A fitted model's guesses (not calculations):

formula	functional	remark	estimated band gap energy by the Tauc method [eV]
glassy Si₀.₅₉Zr₀.₂₁P₀.₂O₀.₈₂N₀.₈₅₃	ML-r2SCAN with HSE06's shift	a learned potential made the glass; this method failed a lab check	3.73
glassy Mg₂₇Te₃₇Se₃₆	ML-r2SCAN with HSE06's shift	a learned potential made the glass; this method failed a lab check	1.25